Estimates, from a fitted model

For each compound: ML-estimated bandgap [eV]; ML-estimated room-temperature thermal conductivity [W/(m K)]
KYSe2 is 3.27 3.20
LaAlSe3 (Pna21, #33) is 2.28 0.91
Cs3AlS3 is 3.85 0.56
P0.8As0.2 is 0.28 11.0
CsInSn1.9Ge0.1Se6 is 1.90 0.54
Pnma SeI2 is 1.52 0.82
BO is 5.20 64
Zn2Ag10S13As4 is 1.98 0.227